Formula	Space group	Method	Remark	Result
Cu2Ti2CaSi	Cmmm	ML-r2SCAN	-	electron-phonon resistivity at 300 K 65 micro-ohm cm
PdSn4 on ZnS(001)	-	ML-r2SCAN with HSE06 band edges	this method failed a lab check	electron Schottky barrier 1.46 eV